In place of calculations or measurements, all entries below give a machine-learned model's estimate of what the named method would yield. Some random noise has been added.

Note that the estimated HSE06 neutral binding energy (referenced to the two isolated neutral defects, positive if pairing is favoured) for the first-neighbour pair formed by an extra Pd atom between lattice sites and a single Ge vacancy in SiGe (F-43m) is 3.3 eV.
In the case of the vacancy-centred N2V cluster in Si with a single Pt interstitial attached (remark: all defects neutral), the interstitial trapping energy from estimated HSE06 is about 3.3 eV.
The estimated HSE06 result for the binding energy (energy released when two neutral defects form a neutral pair) of SiGe, ordered as zinc blende (the real alloy is random) with substitutional Mn on the Si site sitting right next to substitutional Sc on the Ge site is 2.1 eV.
Our estimated HSE06 estimate of the total vacancy-dopant binding energy for a dopant-vacancy complex of composition C3NV in silicon (remark: all defects neutral) is 4.48 eV.
For Be substituting for Ge and Mg on the Si sublattice on neighbouring sites in SiGe (F-43m), the pair binding energy (neutral charge states, negative if unbound) expected from estimated HSE06 is about 1.1 eV.
Result for O at a site normally held by Si immediately neighbouring interstitial Ni in SiGe, ordered as zinc blende (the real alloy is random), estimated HSE06 level, pair binding energy (energy of the isolated neutral defects minus that of the neutral pair): 1.5 eV.
Estimated HSE06 predicts the sequential binding energy (energy with which the preformed neutral cluster holds one further neutral interstitial) for one Zr atom in an interstitial position attached to the Al4V complex in Ge to be 1.9 eV.
This section concerns a complex of a single Sr atom replacing Si and one Be atom in place of a host Si atom at nearest-neighbour separation in silicon, whose binding energy (energy released when two neutral defects form a neutral pair) in estimated HSE06 is about 2.09 eV.
If estimated HSE06 is used for the complex formed when the O interstitial joins a monovacancy with four N substituted in its first shell in Si (remark: all defects neutral), the resulting stepwise interstitial binding energy is -1.43 eV.
